According to ML-DFT-r2SCAN, CeCuGa₁₁ (C2/m) has a λ × ρ$_0$ of 13.8 ×10⁻¹⁶ Ω m². At the ML-DFT-r2SCAN level, BaZnGe (C2/m) shows a λ × ρ$_0$ of 55.8 ×10⁻¹⁶ Ω m².